Machine-learning estimates, not calculations

formula; space group; system; functional; result
tetragonal tin monoxide; -; Kᵢ–Sb_Sn center; ML-hybrid DFT (HSE06); E_bind (positive = bound) for n-type limit, E_F = E_c -0.17 eV
theta-aluminum oxide; -; Nᵢ–Liᵢ center; ML-predicted hybrid DFT (HSE06); E_bind (positive = bound) for (Liᵢ-Nᵢ)[+3] from Liᵢ[+1] + Nᵢ[+2] -0.99 eV
alpha-quartz silica; P3₂21, trigonal; Fᵢ–Se_O center; ML-estimated hybrid DFT (HSE06); E_bind (positive = bound) for (Se_O-Fᵢ)[−1] from Se_O[0] + Fᵢ[−1] 0.51 eV
IGZO; P2/m, monoclinic; Vac_In–Hf_Ga center, alloy in an ordered configuration; ML-hybrid DFT (HSE06); E_bind (positive = bound) for neutral pair from neutral constituents 2.05 eV
molybdenite (molybdenum disulphide); P6₃/mmc, hexagonal; Si_Mo–Cl_S center; surrogate hybrid DFT (HSE06); E_bind (positive = bound) for n-type limit, E_F = E_c 0.88 eV
monoclinic zirconium dioxide; P2₁/c, monoclinic; Oᵢ–Sc_Zr center; estimated hybrid DFT (HSE06); E_bind (positive = bound) for E_F = E_v + E_g/2 -0.07 eV
3C-silicon carbide; -; Kᵢ–S_C center; estimated hybrid DFT (HSE06); E_bind (positive = bound) for neutral pair from neutral constituents -0.42 eV
bixbyite indium(III) oxide; -; Hᵢ–Al_In center; ML-predicted hybrid DFT (HSE06); E_bind (positive = bound) for (Al_In-Hᵢ)[+1] from Al_In[0] + Hᵢ[+1] 0.23 eV
2H-tungsten disulfide; -; Ti_W–Na_W center; ML-estimated hybrid DFT (HSE06); E_bind (positive = bound) for (Na_W-Ti_W)[−2] from Na_W[−1] + Ti_W[−1] 0.43 eV
diamond-cubic Ge; Fd-3m; vacancy of Ge next to interstitial Cl; ML-estimated hybrid DFT (HSE06); E_bind (positive = bound) for (Vac_Ge-Clᵢ)[0] from Vac_Ge[−1] + Clᵢ[+1] 2.07 eV
wurtzite gallium nitride; P6₃mc, hexagonal; Oᵢ–Zr_Ga center; ML-hybrid DFT (HSE06); E_bind (positive = bound) for p-type limit, E_F = E_v 0.22 eV
BN; F-43m; C on B's site next to Hf on B's site; ML-predicted hybrid DFT (HSE06); E_bind (positive = bound) for neutral pair from neutral constituents 2.3 eV
beta-gallium(III) oxide; C2/m, monoclinic; Fᵢ–Se_O center; estimated hybrid DFT (HSE06); E_bind (positive = bound) for neutral pair from neutral constituents 0.75 eV
beta-silicon nitride; P6₃/m, hexagonal; Be_Si–B_Si center; ML-hybrid DFT (HSE06); E_bind (positive = bound) for (B_Si-Be_Si)[−2] from B_Si[−1] + Be_Si[−1] -0.1 eV
zinc-blende gallium phosphide; F-43m, cubic; Kᵢ–As_P center; ML-predicted hybrid DFT (HSE06); E_bind (positive = bound) for (As_P-Kᵢ)[+1] from As_P[0] + Kᵢ[+1] 0.05 eV
zinc-blende gallium antimonide; F-43m, cubic; Sr_Ga–Na_Ga center; estimated hybrid DFT (HSE06); E_bind (positive = bound) for neutral pair from neutral constituents 0.39 eV
zincite (zinc oxide); -; Ti_Zn–Hf_Zn center; estimated hybrid DFT (HSE06); E_bind (positive = bound) for (Hf_Zn-Ti_Zn)[+3] from Hf_Zn[+2] + Ti_Zn[+1] -0.85 eV
zinc-blende GaAs; F-43m; Na on Ga's site next to O on As's site; ML-estimated hybrid DFT (HSE06); E_bind (positive = bound) for E_F = E_v + E_g/2 2.02 eV
carbon; Fd-3m, cubic; Hᵢ–Pd_C center; ML-predicted hybrid DFT (HSE06); E_bind (positive = bound) for neutral pair from neutral constituents 2.22 eV
o-hafnia; Pca2₁, orthorhombic; Beᵢ–Ta_Hf center; ML-hybrid DFT (HSE06); E_bind (positive = bound) for n-type limit, E_F = E_c -0.13 eV
wurtzite aluminum nitride; P6₃mc, hexagonal; Cᵢ–C_N center; ML-predicted hybrid DFT (HSE06); E_bind (positive = bound) for n-type limit, E_F = E_c -0.59 eV
magnesium oxide; Fm-3m, cubic; Mnᵢ–N_O center; ML-hybrid DFT (HSE06); E_bind (positive = bound) for (N_O-Mnᵢ)[+2] from N_O[0] + Mnᵢ[+2] 1.99 eV
diamond cubic Si; Fd-3m; As on Si's site next to interstitial Fe; estimated hybrid DFT (HSE06); E_bind (positive = bound) for (As_Si-Feᵢ)[+2] from As_Si[+1] + Feᵢ[+1] -0.45 eV
zinc-blende aluminum arsenide; -; Vac_Al–Na_Al center; surrogate hybrid DFT (HSE06); E_bind (positive = bound) for (Na_Al-Vac_Al)[−3] from Na_Al[−2] + Vac_Al[−1] -0.11 eV
sinoite (disilicon dinitride oxide); -; Te_O–Sr_Si center; ML-predicted hybrid DFT (HSE06); E_bind (positive = bound) for (Sr_Si-Te_O)[+3] from Sr_Si[+1] + Te_O[+2] 3.98 eV